Rough figures, taken from calculations and perturbed at random.

Property: conduction band lineup (LaAl₀.₇₅Ga₀.₂₅O₃ measured from YGa₀.₇₅Sc₀.₂₅O₃); system: YGa0.75Sc0.25O3/LaAl0.75Ga0.25O3 on YGa0.75Sc0.25O3(001) (remark: this method failed a lab check: barrier for electrons); approximate dielectric-dependent hybrid + SOC value: about -0.83 eV.
Going by approximate HSE06 + SOC, the conduction band lineup (GaAs₀.₄₃₇₅P₀.₅₆₂₅ measured from In₀.₁₈₇₅Ga₀.₈₁₂₅P) for In0.1875Ga0.8125P/GaAs0.4375P0.5625 on GaP(001) should be about 0.1 eV.
Approximate dielectric-dependent hybrid + SOC puts the conduction band lineup (β-Al₁.₂₅Ga₀.₇₅O₃ measured from β-Al₀.₇₅Ga₁.₂₅O₃) for β-(Al₀.₃₇₅Ga₀.₆₂₅)₂O₃/β-(Al₀.₆₂₅Ga₀.₃₇₅)₂O₃, strained to β-Al₀.₇₅Ga₁.₂₅O₃ (−201) at about 0.7 eV.
Approximate HSE06 + SOC predicts the conduction band lineup (InAs₀.₃₇₅P₀.₆₂₅ measured from InAs₀.₁₈₇₅P₀.₈₁₂₅) for InAsP (P content 81.25%)/InAsP (P content 62.5%), strained to InP (001) to be about -0.16 eV.
For the conduction band lineup (Si₀.₆₂₅Ge₀.₃₇₅ measured from Si₀.₉₃₇₅Sn₀.₀₆₂₅) for SiSn (Sn content 6.25%)/SiGe (Ge content 37.5%), strained to Si (110), the approximate HSE06 + SOC value is about 0.3 eV.
When In₀.₃₁₂₅Al₀.₅Ga₀.₁₈₇₅N/AlGaN (Al content 43.75%), strained to GaN (10−10) is treated with approximate HSE06 + SOC, the conduction band lineup (Al₀.₄₃₇₅Ga₀.₅₆₂₅N measured from In₀.₃₁₂₅Al₀.₅Ga₀.₁₈₇₅N) is about 0.95 eV.
The approximate dielectric-dependent hybrid + SOC prediction for the conduction band lineup (BiScO₃ measured from PbHfO₃) of PbHfO3/BiScO3 on BaSnO3(001) (remark: this method failed a lab check: barrier for electrons) is 0.0 eV.
This section concerns InAlSb (In content 93.75%)/InAsSb (Sb content 81.25%), strained to In₀.₈₁₂₅Al₀.₁₈₇₅Sb (001) (remark: a layer has next to no gap), whose conduction band lineup (InAs₀.₁₈₇₅Sb₀.₈₁₂₅ measured from In₀.₉₃₇₅Al₀.₀₆₂₅Sb) in approximate HSE06 + SOC is about -0.50 eV.
The approximate HSE06 + SOC functional places the conduction band lineup (In₀.₈₇₅Ga₀.₁₂₅P measured from In₀.₉₃₇₅Ga₀.₀₆₂₅As₀.₁₈₇₅P₀.₈₁₂₅) for In₀.₉₃₇₅Ga₀.₀₆₂₅As₀.₁₈₇₅P₀.₈₁₂₅/InGaP (In content 87.5%), strained to InP (110) at about -0.01 eV.
In this work, the conduction band lineup (In₀.₁₈₇₅Al₀.₈₁₂₅As measured from AlP) for AlP/InAlAs (In content 18.75%), strained to GaAs (110) at the approximate HSE06 + SOC level is 0.3 eV.
Applied to AlGaN (Al content 93.75%)/AlGaN (Al content 43.75%), strained to AlN (0001), approximate HSE06 + SOC gives the conduction band lineup (Al₀.₄₃₇₅Ga₀.₅₆₂₅N measured from Al₀.₉₃₇₅Ga₀.₀₆₂₅N) as about -0.57 eV.
The approximate HSE06 + SOC conduction band lineup (GaSb measured from AlAs₀.₁₂₅Sb₀.₈₇₅) for AlAs0.125Sb0.875/GaSb on GaSb(001) is about -0.6 eV.
Approximate HSE06 + SOC predicts the conduction band lineup (In₀.₈₇₅Al₀.₁₂₅As measured from In₀.₇₅Ga₀.₂₅As) for In0.75Ga0.25As/In0.875Al0.125As on GaSb(001) to be 0.20 eV.
With exchange and correlation described by approximate HSE06 + SOC, the conduction band lineup (CdS₀.₅₆₂₅Se₀.₄₃₇₅ measured from Hg₀.₆₈₇₅Mg₀.₃₁₂₅S) for Hg0.6875Mg0.3125S/CdS0.5625Se0.4375 on InP(110) is 0.62 eV.
For BiGaO3/Ba0.5Ca0.5GeO3 on Ba0.5Ca0.5GeO3(001) (remark: this method failed a lab check: barrier for electrons), the conduction band lineup (Ba₀.₅Ca₀.₅GeO₃ measured from BiGaO₃) at the approximate dielectric-dependent hybrid + SOC level of theory is -2.4 eV.
We report the approximate dielectric-dependent hybrid + SOC conduction band lineup (Ba₀.₅Pb₀.₅Hf₀.₇₅Sn₀.₂₅O₃ measured from SrSnO₃) for SrSnO₃/Ba₀.₅Pb₀.₅Hf₀.₇₅Sn₀.₂₅O₃, strained to Ba₀.₅Pb₀.₅Hf₀.₇₅Sn₀.₂₅O₃ (001) (remark: this method failed a lab check: barrier for electrons) as 1.6 eV.
